Surrogate-model predictions

Formula, Method, Remark, Result
RuB₂(110) (ruthenium diboride type) covered by Cu(111), ML-estimated r2SCAN+rVV10, "this method has passed no lab check, and failed one on pairs that react", separation work 3.42 J m⁻²
BeS(110) with a CeO₂(111) overlayer, ML-estimated r2SCAN+rVV10, -, ideal work of separation (W_sep) 1.24 J m⁻²
Ti₅Al₂C₃(0001) with a Cu₃Ge(001) overlayer, ML-estimated r2SCAN+rVV10, -, ideal work of separation (W_sep) 4.02 J m⁻²
Ge₄As₂Te₇(0001) with an YbIn(100) overlayer, ML-estimated r2SCAN+rVV10, this method failed a lab check: work of separation, ideal work of separation (W_sep) 1.65 J m⁻²
Ca₂AsI(0001) with a RbLuS₂(101̄4) overlayer, ML-estimated r2SCAN+rVV10, -, ideal work of separation (W_sep) 0.23 J m⁻²
P63/mmc Ti2InN(0001) on P-3m1 PdTe2(0001), ML-estimated r2SCAN+rVV10, -, ideal work of separation (W_sep) 3.06 J m⁻²
ZnAl₂O₄(111) with a Zr₂InN(0001) overlayer, ML-estimated r2SCAN+rVV10, this method failed a lab check: work of separation, ideal work of separation (W_sep) 3.14 J m⁻²
Li₂O(111) with a SrMg₂Sb₂(0001) overlayer, ML-estimated r2SCAN+rVV10, -, ideal work of separation (W_sep) 0.6 J m⁻²
BeSe(100) with a BaCu₂S₂(100) overlayer, ML-estimated r2SCAN+rVV10, -, ideal work of separation (W_sep) 1.37 J m⁻²
P63/mmc MnAs(10-10) on I4/mmm KAgO(101), ML-estimated r2SCAN+rVV10, this method failed a lab check: work of separation, ideal work of separation (W_sep) 0.54 J m⁻²
Cu₂GeTe₃(121) with a LaGa₂(0001) overlayer, ML-estimated r2SCAN+rVV10, -, ideal work of separation (W_sep) 2.25 J m⁻²
Cu₂ZnSiTe₄(001) with a TiN(100) overlayer, ML-estimated r2SCAN+rVV10, this method failed a lab check: work of separation, ideal work of separation (W_sep) 1.01 J m⁻²
Si(100) with a PdAs₂(100) overlayer, ML-estimated r2SCAN+rVV10, this method failed a lab check: work of separation, ideal work of separation (W_sep) 1.84 J m⁻²
P6/mmm YCu5(10-10) on Pnma NdBO3(100), ML-estimated r2SCAN+rVV10, this method failed a lab check: work of separation, ideal work of separation (W_sep) 1.66 J m⁻²
YAg(100) with a LaBi(100) overlayer, ML-estimated r2SCAN+rVV10, -, ideal work of separation (W_sep) 1.63 J m⁻²
Nb₃Sn(100) with an Au(100) overlayer, ML-estimated r2SCAN+rVV10, -, ideal work of separation (W_sep) 3.46 J m⁻²